A fitted model's guesses for possibly hypothetical materials

With ML-DFT-HSE06, we obtain for Mg<sub>3</sub>PoH<sub>8</sub>W (R3m, rhombohedral) an ε<sub>∞</sub> of 5.07.